{"formula": "NaZr4C2O4", "sg": "P2/m", "xc": "ML-r²SCAN", "shear modulus [GPa]": 62}